Estimates from a network trained on simulations for real and hypothetical materials (not calculations).

PdRhSb$_4$ [P2$_1$/c]; ML-r2SCAN meta-GGA; shear modulus: 48.8 GPa
Ti on BP(110); ML-r2SCAN meta-GGA; interface energy: -0.93 J/m²
Ni$_3$V$_2$Ba$_3$Te$_6$O$_{28}$ [P3$_1$]; ML-r2SCAN+U and HSE06; electronic permittivity: 3.78
a-ZrO$_2$ with a SnLu overlayer; ML-r2SCAN meta-GGA (remark: a learned potential made the glass); unrelaxed work of separation: 2.92 J/m²
Si0.77Y0.14Mg0.09Ox glass; ML-r2SCAN meta-GGA (remark: a learned potential made the glass); formation energy: -3.03 eV/atom
amorphous Si$_9$Se$_{91}$ (at.%); ML-HSE06 hybrid DFT (remark: a learned potential made the glass); estimated gap without tail states: 2.34 eV
NbPd$_3$ on Si(001); ML-r2SCAN with HSE06 band edges (remark: this method failed a lab check); electron barrier: 0.56 eV
La$_2$TeSO$_2$ [Cc]; ML-DD-r2SCANH with spin-orbit coupling; estimated band gap: 1.68 eV
Ni2SnTe [P-6m2]; ML-r2SCAN meta-GGA; estimated band gap: 0.00 eV
V5As4 [C2/m], (511) surface; an ML model of the study of adsorption in HSE06+D4 (starting from r2SCAN's structures); adsorption energy of H by HSE06+D4: -0.20 eV
Ga$_{0.875}$In$_{0.125}$As/Ga$_{0.1875}$Al$_{0.8125}$As (substrate: In$_{0.4375}$Ga$_{0.5625}$P(001)); ML-HSE06 with spin–orbit coupling (remark: this method failed a lab check); electron barrier from the first layer into the second: 0.31 eV
amorphous Ge$_8$Sb$_{61}$Te$_{31}$ (at.%); ML-r2SCAN+rVV10 (remark: a learned potential made the glass); density: 6.01 g/cm³
LaNbAsO [P4/nmm], (110) surface; ML-r2SCAN meta-GGA; surface energy: 1.10 J/m²
amorphous (SiO$_2$)$_{0.519}$(ZrO$_2$)$_{0.376}$(B$_2$O$_3$)$_{0.105}$; ML-r2SCAN with HSE06's shift (remark: a learned potential made the glass; this method failed a lab check); estimated Tauc gap: 5.74 eV
LaSn$_3$ on InGaP$_2$(001); ML-r2SCAN with HSE06 band edges (remark: this method failed a lab check); electron barrier: 0.64 eV
GaFe$_2$SrAs [P4/nmm]; ML-r2SCAN meta-GGA; plasma frequency: 2.12 eV
PdCo$_3$Sb$_8$ [P2/m]; ML-r2SCAN meta-GGA; plasma frequency: 3.25 eV
LiPd(10$\bar{1}$0) (P$\bar{6}$m2)/IrO$_2$(100) (P4$_2$/mnm) junction, fit 3; ML-r2SCAN+rVV10 (remark: this method failed a lab check); work of separation: 3.04 J/m²
amorphous Si59Hf32B9 oxynitride with 39% N; ML-r2SCAN with HSE06's shift (remark: a learned potential made the glass; this method failed a lab check); estimated Tauc gap: 4.27 eV
Na2Ca3Sc2F14 [I213]; ML-r2SCAN+rVV10, quasi-harmonic to first order; mean linear thermal expansion at 300 K by r2SCAN: 20.1 10⁻⁶/K
In(101) (I4/mmm) deposited on AgScSe$_2$(0001) (P$\bar{3}$m1); ML-r2SCAN+rVV10 with HSE06 band edges (remark: this method failed a lab check); electron barrier: 0.70 eV
BaAuAl2Si [I4mm]; ML-r2SCAN meta-GGA; bulk modulus: 71 GPa
Hf$_5$Ga$_3$ on diamond(001); ML-r2SCAN with HSE06 band edges (remark: this method failed a lab check); electron barrier: 3.96 eV
RaTe$_3$O$_7$ [P2$_1$/c]; ML-r2SCAN meta-GGA; mean lattice thermal conductivity with one isotope of each element at 300 K by the Boltzmann equation in r2SCAN: 0.94 W/(m K)